Crystal  Space group  Method  Predicted energy band gap [eV]
Zr$_4$CuP  P4/mcc, no. 124  ML-HSE06 with spin-orbit coupling  0.00
Ag2ZnTiS4  I-4  ML-HSE06  2.19
LaGd(BO3)2  R-3  ML-HSE06  6.61
K$_7$Cu$_3$O$_8$  Fdd2, no. 43  ML-DD-RSH-CAM with spin-orbit coupling  4.46
MgZnBeS$_3$  P2$_1$/c, no. 14  ML-HSE06  4.27
KSn  Pm$\bar{3}$m, no. 221  ML-HSE06  0.42
Mg$_6$Si$_2$Ge  P$\bar{3}$m1, no. 164  ML-HSE06  0.49
AsMgO$_3$  P2$_1$/c, no. 14  ML-HSE06  5.50
CaYb$_2$Bi$_2$O$_7$  I4/mmm, no. 139  ML-HSE06  2.82
Co$_5$Bi$_2$Te$_5$Rh$_3$O$_{30}$  Pc, no. 7  ML-HSE06  1.70
CsRb$_7$Au$_2$O  I4mm, no. 107  ML-HSE06  0.00
MgCd$_2$O$_3$  Imm2, no. 44  ML-HSE06  1.91